| Crystal | Symmetry | Case | Method | Remark | Result |
|---|---|---|---|---|---|
| Bi(0001) on top of BaF₂(111) (fluorite structure) | - | - | ML-r²SCAN+rVV10 with HSE06 band edges | - | n-SBH 3.86 eV |
| Hf₃Ni₃As₄ | I4̄3d, cubic | Mn(Ni) defect | ML-DD-RSH-CAM | further charges may be stable | (0/-1) CTL above the VBM 0.70 eV |